ML-DFT (r2SCAN) gives Cu4Ni12SnPt51 (space group P-31m) an estimated band gap of 0.0 eV.
ML-DFT (r2SCAN) predicts that the (001) surface of Al5As3Te3 (space group Pmm2) has an adsorption energy of H2O by r2SCAN of -1.1 eV.
ML-r²SCAN+rVV10 predicts that P63/mmc Hf(10-11) on P-4m2 Ga2AsP(100) [zincblende (110)], fit 2 (remark: this method failed a lab check) has a work of separation of 2.9 J/m².
ML-r²SCAN+rVV10 predicts that amorphous Ge25Se16Te25S34 (remark: a learned potential made the glass) has a formation energy of -0.1 eV/atom.
ML-DFT (r2SCAN) predicts that YCo5P3 (space group Pnma) has an estimated band gap of 0.0 eV.
ML-r²SCAN+rVV10 with HSE06 band edges gives BaO-terminated BaZrO3 (001) with a CuPd (110) overlayer an electron barrier of 2.2 eV.
ML-DFT (r2SCAN) gives La4Pt3Au5 (space group Pm) a shear modulus of 24 GPa.
ML-hybrid DFT (HSE06) predicts that Y4Ag11AsSe13 (space group Cc) has an estimated band gap of 1.3 eV.
ML-r²SCAN+rVV10 predicts that a Nd2O3 (01-11)/HfSe2 (0001) junction (remark: this method failed a lab check) has a work of separation of 0.4 J/m².
ML-DFT (r2SCAN) gives the ScTi3C3N (001) surface (space group P4/nmm) an adsorption energy of H by r2SCAN of -0.4 eV.
ML-r²SCAN+rVV10 with HSE06 band edges gives ScF3 (100) grown on trigonal SiO2 (01-11) a valence offset (film less substrate) of -2.1 eV.
ML-r²SCAN with hybrid band edges predicts that amorphous Tm2O3 on InAs (remark: a learned potential made the glass; this method failed a lab check; 4f levels left out) has an electron barrier of 3.1 eV.
ML-DFT (r2SCAN) gives Zr2TiNbN (space group P4/mmm) a resistivity at 300 K of 29 μΩ cm.
ML-hybrid DFT (HSE06) gives non-crystalline As24Ge31S45 (remark: a learned potential made the glass) an estimated gap without tail states of 2.2 eV.
ML-r²SCAN with HSE06 band edges predicts that ErPt2 on Ga2AsSb (001) (remark: this method failed a lab check; 4f levels left out) has an electron barrier of 0.0 eV.
ML-RPBE gives the hafnium trialuminide (101) surface (space group I4/mmm) an adsorption energy of O by RPBE of -1.8 eV.